Task: estimate the ML-r2SCAN result for LuAg18Hg3Se14 (space group I4/mmm).
Answer: optical absorption per unit volume of a small spherical particle in water between 700 and 1350 nm 5.76 μm²/μm³

Q: What does ML-r2SCAN give for YAu (space group P4/mmm, No. 123)?
A: The optical absorption per unit volume of a small spherical particle in water between 700 and 1350 nm is 6.07 μm²/μm³.

Q: What does ML-r2SCAN give for La₆GaCo₃Cu₁₇Ir₉ (space group P3̄1m, No. 162)?
A: The optical absorption per unit volume of a small spherical particle in water between 700 and 1350 nm is 4.30 μm²/μm³.

Task: estimate the ML-r2SCAN result for SrZnGaCa₂ (space group I4mm, No. 107).
Answer: optical absorption per unit volume of a small spherical particle in water between 700 and 1350 nm 6.28 μm²/μm³

Q: What does ML-r2SCAN give for Zr₃As₂Al₃ (space group Cmcm, No. 63)?
A: The optical absorption per unit volume of a small spherical particle in water between 700 and 1350 nm is 5.12 μm²/μm³.

Q: What does ML-r2SCAN give for SrPd9In2 (space group P4/mmm)?
A: The optical absorption per unit volume of a small spherical particle in water between 700 and 1350 nm is 5.04 μm²/μm³.

Task: estimate the ML-r2SCAN result for La₂NiAgZn (space group P2₁/m, No. 11).
Answer: optical absorption per unit volume of a small spherical particle in water between 700 and 1350 nm 5.27 μm²/μm³

Task: estimate the ML-r2SCAN result for La4GaC2 (space group C222).
Answer: optical absorption per unit volume of a small spherical particle in water between 700 and 1350 nm 6.04 μm²/μm³

Task: estimate the ML-r2SCAN result for MnCu₃Sb₂ (space group P4mm, No. 99).
Answer: optical absorption per unit volume of a small spherical particle in water between 700 and 1350 nm 4.69 μm²/μm³

Task: estimate the ML-r2SCAN result for Sc₄Ni₂RhIn (space group R3̄m, No. 166).
Answer: optical absorption per unit volume of a small spherical particle in water between 700 and 1350 nm 8.7 μm²/μm³

Task: estimate the ML-r2SCAN result for MnMoAs₂ (space group P3̄m1, No. 164).
Answer: optical absorption per unit volume of a small spherical particle in water between 700 and 1350 nm 5.08 μm²/μm³

Q: What does ML-r2SCAN give for Ti6Si2Sb (space group P-62m)?
A: The optical absorption per unit volume of a small spherical particle in water between 700 and 1350 nm is 4.42 μm²/μm³.

Q: What does ML-r2SCAN give for CoPtZn₆ (space group Pmm2, No. 25)?
A: The optical absorption per unit volume of a small spherical particle in water between 700 and 1350 nm is 4.03 μm²/μm³.

Q: What does ML-r2SCAN give for La₄Pt₇Si₆ (space group Im3̄m, No. 229)?
A: The optical absorption per unit volume of a small spherical particle in water between 700 and 1350 nm is 6.23 μm²/μm³.

Q: What does ML-r2SCAN give for Ir₅GaP₄ (space group P4/mmm, No. 123)?
A: The optical absorption per unit volume of a small spherical particle in water between 700 and 1350 nm is 6.30 μm²/μm³.

Task: estimate the ML-r2SCAN result for Au₇Al₂Ge₂ (space group C2/m, No. 12).
Answer: optical absorption per unit volume of a small spherical particle in water between 700 and 1350 nm 2.89 μm²/μm³

Q: What does ML-r2SCAN give for CaScAl₂Zn₂Pd₂ (space group P4/mmm, No. 123)?
A: The optical absorption per unit volume of a small spherical particle in water between 700 and 1350 nm is 4.86 μm²/μm³.

Q: What does ML-r2SCAN give for Mn2Co4Ga2C (space group P4/mmm)?
A: The optical absorption per unit volume of a small spherical particle in water between 700 and 1350 nm is 5.32 μm²/μm³.

Q: What does ML-r2SCAN give for Ca₃Ho₂Fe₃Co₂Sn₁₀ (space group Pmm2, No. 25)?
A: The optical absorption per unit volume of a small spherical particle in water between 700 and 1350 nm is 5.26 μm²/μm³.

Q: What does ML-r2SCAN give for AlCr₁₅Co₂ (space group Pm, No. 6)?
A: The optical absorption per unit volume of a small spherical particle in water between 700 and 1350 nm is 3.00 μm²/μm³.

Q: What does ML-r2SCAN give for Au2Al2Sn (space group I4/mmm)?
A: The optical absorption per unit volume of a small spherical particle in water between 700 and 1350 nm is 3.18 μm²/μm³.

Task: estimate the ML-r2SCAN result for Mg2Pt5Si4 (space group P4mm).
Answer: optical absorption per unit volume of a small spherical particle in water between 700 and 1350 nm 4.88 μm²/μm³

Task: estimate the ML-r²SCAN+rVV10 result for BaSrMgCu3Sb4 (space group P-4m2).
Answer: optical absorption per unit volume of a small spherical particle in water between 700 and 1350 nm 10.1 μm²/μm³

Task: estimate the ML-r2SCAN result for Ba₃AuSc₃Ge₂ (space group P6̄2m, No. 189).
Answer: optical absorption per unit volume of a small spherical particle in water between 700 and 1350 nm 5.96 μm²/μm³

Task: estimate the ML-r2SCAN result for Pt2MgTi6 (space group C2/m).
Answer: optical absorption per unit volume of a small spherical particle in water between 700 and 1350 nm 4.10 μm²/μm³

Q: What does ML-r2SCAN give for ZrTi5Zn6 (space group Immm)?
A: The optical absorption per unit volume of a small spherical particle in water between 700 and 1350 nm is 4.50 μm²/μm³.

Task: estimate the ML-r²SCAN+rVV10 result for Ac2CaZrSb4 (space group P2/m).
Answer: optical absorption per unit volume of a small spherical particle in water between 700 and 1350 nm 5.64 μm²/μm³

Q: What does ML-r2SCAN give for LaNi₂N (space group Fm3̄m, No. 225)?
A: The optical absorption per unit volume of a small spherical particle in water between 700 and 1350 nm is 6.90 μm²/μm³.

Q: What does ML-r2SCAN give for SrAl₂Si₂ (space group P3̄m1, No. 164)?
A: The optical absorption per unit volume of a small spherical particle in water between 700 and 1350 nm is 1.01 μm²/μm³.

Q: What does ML-r2SCAN give for Y3ZnC2 (space group P63/mmc)?
A: The optical absorption per unit volume of a small spherical particle in water between 700 and 1350 nm is 5.44 μm²/μm³.

Q: What does ML-r2SCAN give for SrMn₂Ga₉ (space group P6/mmm, No. 191)?
A: The optical absorption per unit volume of a small spherical particle in water between 700 and 1350 nm is 3.47 μm²/μm³.

Task: estimate the ML-r2SCAN result for CuPd4Sn5 (space group P4/mmm).
Answer: optical absorption per unit volume of a small spherical particle in water between 700 and 1350 nm 3.18 μm²/μm³